Values estimated by a neural network for real and hypothetical materials.

With ML-HSE06 on a learned potential's paths, we obtain for diffusion of interstitial selenium in HgZn7Se8 [#216] (path: the easiest) a migration barrier of 0.35 eV.
Calculations on cobalt vacancy (V(Co)) diffusion in Nb4Co5As5 [#82] (ion charge: 2, path: the easiest) with ML-HSE06 on a learned potential's paths yield a migration barrier of 2.12 eV.
With ML-r²SCAN on a learned potential's paths, we obtain for aluminum vacancy (V(Al)) diffusion in Ti2AlC [#194] (path: the easiest) a migration barrier of 0.87 eV.
With ML-r²SCAN on a learned potential's paths, we obtain for lithium vacancy (V(Li)) diffusion in LiCeO2 [#14] (ion charge: 1, path: the easiest) a migration barrier of 0.79 eV.
With ML-r²SCAN on a learned potential's paths, we obtain for nitrogen vacancy (V(N)) diffusion in LuGa3N4 [#225] (path: the easiest) a migration barrier of 1.43 eV.
Calculations on magnesium vacancy (V(Mg)) diffusion in BiMg2O2(PO4) [#62] (ion charge: 2, path: the easiest) with ML-HSE06 on a learned potential's paths yield a migration barrier of 1.79 eV.
Calculations on diffusion of interstitial copper in K3Cu3Sb2 [#166] (ion charge: 3, path: the easiest) with ML-HSE06 on a learned potential's paths yield a migration barrier of 0.34 eV.
Calculations on molybdenum vacancy (V(Mo)) diffusion in Sr3MoO6 [#148] (ion charge: 2, path: the easiest) with ML-r²SCAN+U on a learned potential's paths yield a migration barrier of 2.49 eV.
With ML-r²SCAN on a learned potential's paths, we obtain for diffusion of interstitial silicon in CaY4Si3O13 [#173] (ion charge: 2, path: the easiest) a migration barrier of 1.23 eV.
With ML-r²SCAN on a learned potential's paths, we obtain for Cd migration by the vacancy mechanism in Cu2CdGeTeS3 [Cm] (charge: 1, path: the easiest) a migration barrier of 0.77 eV.
With ML-HSE06 on a learned potential's paths, we obtain for oxygen vacancy (V(O)) diffusion in NaTiO2 [#166] (ion charge: -2, path: the easiest) a migration barrier of 1.86 eV.
With ML-r²SCAN on a learned potential's paths, we obtain for oxygen vacancy (V(O)) diffusion in olivine-type NaSmGeO4 (ion charge: -2, path: the easiest) a migration barrier of 0.62 eV.
With ML-r²SCAN on a learned potential's paths, we obtain for Hg migration by the vacancy mechanism in BaHgO2 [I222] (charge: 2, path: the easiest) a migration barrier of 0.99 eV.
With ML-r²SCAN on a learned potential's paths, we obtain for radium vacancy (V(Ra)) diffusion in Ra2ZrSiO6 [#107] (ion charge: 2, path: the easiest) a migration barrier of 3.49 eV.
With ML-r²SCAN on a learned potential's paths, we obtain for diffusion of interstitial carbon in SmNpC3 [#10] (path: the easiest) a migration barrier of 0.80 eV.
With ML-HSE06 on a learned potential's paths, we obtain for diffusion of interstitial sulfur in Ta3AsS6 [#173] (path: the easiest) a migration barrier of 0.58 eV.